# Machine-learning estimates for materials that may not exist (not calculations)

Within ML-r²SCAN+rVV10, R-3m RbLuS2(10-14) on F-43m TiCoSb(110) (remark: this method failed a lab check) is found to have a work of separation of 0.97 J/m².
AlSb/In0.1875Al0.8125As0.5Sb0.5, strained to InAs (001) was studied in ML-HSE06 + spin-orbit coupling (remark: this method failed a lab check), where its electron barrier from the first layer into the second equals -0.17 eV.
Within ML-r²SCAN, a-SiO2/(In,Te)O_x/a-HfO2 (In:Te = 75:25 in the interlayer) (remark: a learned potential made the glass; this method failed a lab check; the HfO2 is largely crystalline) is found to have a threshold shift of -0.254 V.
Within ML-r²SCAN, orthorhombic AuH3MoSb4Ti4 (#38) is found to have a shear modulus of 51 GPa.
Hf9Zr6U2Sb3S40 (R-3m) was studied in ML-r²SCAN+rVV10, where its energy of formation equals -1.55 eV per atom.
Interstitial Cl in AgMg2InSe4 (Cm) was studied in an ML model of the study of a defect (r²SCAN+rVV10, against HSE06's band edges) (remark: further charges may be stable), where its defect's formation energy in mid-gap, under the growth that favours it equals 1.55 eV.
the 1L SnSe/Cd(10-10) interface was studied in ML-r²SCAN+rVV10, where its unrelaxed work of separation equals 0.56 J/m².
Within ML-r²SCAN+U+rVV10, Na6CoBr6Cl2 (R-3m) is found to have a hole mass of 2.71 m_e.
the Os/InGaP2(001) contact was studied in ML-r²SCAN, where its interface energy equals 1.50 J/m².
Within ML-HSE06, a neutral O vacancy in SrGeV2O8 (C2/c) (O-rich) is found to have a defect formation energy of 4.15 eV.
Within ML-r²SCAN+rVV10, a neutral vacant Se site (Va_Se) in trigonal Ca2Li10O3Se4 (#164) (Se-rich growth conditions) is found to have a defect formation energy of 5.47 eV.
amorphous Co76Ti13La11 oxide was studied in ML-r²SCAN+rVV10 (remark: a learned potential made the glass), where its formation energy equals -2.17 eV/atom.
Within ML-r²SCAN, a dilute Sc solute in Co (Fm-3m) is found to have a heat of solution from its element of 0.09 eV.
Si7MgSn24Te32 (R3m) was studied in ML-HSEsol, where its energy of formation equals -0.20 eV per atom.
Within ML-r²SCAN, monoclinic Os3ReV12 (#8) is found to have an energy of formation of -0.37 eV per atom.
Al0.59Si0.41OxNy glass (N/(N+O) = 0.1) was studied in an ML model of a learned potential, where its density equals 2.68 g/cm³.